Surrogate-model predictions

| compound | space group | system | theory | remark | result |
|---|---|---|---|---|---|
| zinc-blende GaAs | - | Be_Ga-Mn_Ga associate | surrogate HSE06 | - | binding energy of the complex (neutral defects, > 0 is attractive) 0.37 eV |
| anatase TiO2 | I41/amd | Be_Ti-Fe_Ti associate | ML-estimated HSE06 | shallow levels aren't counted | (+2/+1) charge transition level above the VBM 0.75 eV |
| α-Al2O3 | R-3c | B_Al-Ga_Al associate | ML-estimated HSE06 | shallow levels aren't counted | (+2/+1) charge transition level below the CBM 7.82 eV |
| diamond cubic Si | - | Na_i-Si_i associate | surrogate HSE06 | shallow levels aren't counted | (+3/+1) charge transition level above the VBM 0.16 eV |
| zinc-blende ZnS | F-43m | Ti on Zn's site next to interstitial F | ML-predicted HSE06 | shallow levels aren't counted | (+1/0) charge transition level above the VBM 1.77 eV |
| baddeleyite-type HfO2 | - | Cu_i-Li_i associate | surrogate HSE06 | shallow levels aren't counted | (+2/0) charge transition level above the VBM 4.52 eV |
| beta-Ga2O3 | C2/m | Al on Ga's site next to interstitial N | ML-HSE06 | - | binding energy of the complex (Fermi level at the conduction band minimum, > 0 is attractive) 0.14 eV |
| cubic Mg1 O1 | Fm-3m | Sn_Mg-Co_i associate | surrogate HSE06 | shallow levels aren't counted | (+3/+1) charge transition level above the VBM 3.86 eV |
| low quartz (SiO2) | - | Cu_Si-Cu_Si associate | surrogate HSE06 | - | binding energy of the complex (neutral defects, > 0 is attractive) 1.66 eV |
| monoclinic ZrO2 | P21/c | Si_O-H_i associate | ML-predicted HSE06 | - | binding energy of the complex (Fermi level in the middle of the gap, > 0 is attractive) 0.43 eV |
| zinc-blende SiGe | F-43m | pair made of vanadium replacing silicon and lithium at an interstitial site, modeled as an ordered alloy | surrogate HSE06 | - | binding energy of the complex (Fermi level at the conduction band minimum, > 0 is attractive) 0.63 eV |
| wurtzite AlN | P63mc | Ag_i migration, charge state 0 | ML-estimated r²SCAN | - | migration barrier 0.62 eV |
| wurtzite ZnO | P63mc | Mo on Zn's site next to interstitial Mn | ML-HSE06 | shallow levels aren't counted | (+4/+3) charge transition level above the VBM 0.58 eV |
| wurtzite GaN | P63mc | Zr on Ga's site next to interstitial vanadium (V, which isn't a vacancy) | ML-HSE06 | - | binding energy of the complex (neutral defects, > 0 is attractive) 0.63 eV |
| monoclinic Ga1 In1 O4 Zn1 | P2/m | Lu_Zn-F_i associate, modeled as an ordered alloy | ML-predicted HSE06 | - | binding energy of the complex (Fermi level at the conduction band minimum, > 0 is attractive) 0.9 eV |
| zinc-blende BAs | F-43m | Hf_i migration, charge state +2 | surrogate HSE06 | - | migration barrier 2.42 eV |